Machine-learning estimates for possibly hypothetical materials (not simulated directly)

Sr<sub>2</sub>Pt<sub>4</sub>IrMg<sub>3</sub> (space group P-4m2, #115) by ML-r²SCAN => ε″ (interband, 5 eV) 4.60
Nb3Ga3C (space group Fd-3m) by ML-r²SCAN => ε″ (interband, 5 eV) 12.9
IrCaZn (space group P4/nmm) by ML-r2SCAN+rVV10 => ε″ (interband, 5 eV) 5.42
CrTaSi (space group Fddd, #70) by ML-r²SCAN => ε″ (interband, 5 eV) 10.7
CrAl<sub>3</sub> (space group Pnma, #62) by ML-r²SCAN => ε″ (interband, 5 eV) 11.8
MoPt<sub>2</sub>Ge<sub>2</sub>Si (space group Pmc2<sub>1</sub>, #26) by ML-r²SCAN => ε″ (interband, 5 eV) 14.0
Ba<sub>2</sub>Mg<sub>3</sub>Ni<sub>2</sub>Y (space group Cm, #8) by ML-r²SCAN => ε″ (interband, 5 eV) 2.84
Ba<sub>2</sub>Ir<sub>3</sub>PdGe<sub>4</sub> (space group P-4m2, #115) by ML-r²SCAN => ε″ (interband, 5 eV) 6.46
Cu5Ga2S7 (space group C2) by ML-r²SCAN => ε″ (interband, 5 eV) 6.23
MgRhZr<sub>2</sub> (space group R3m, #160) by ML-r²SCAN => ε″ (interband, 5 eV) 9.8
CdFeCoSb (space group F-43m, #216) by ML-r²SCAN => ε″ (interband, 5 eV) 8.9
Al<sub>3</sub>In<sub>12</sub>GaC<sub>16</sub> (space group P4/mmm, #123) by ML-r²SCAN => ε″ (interband, 5 eV) 8.05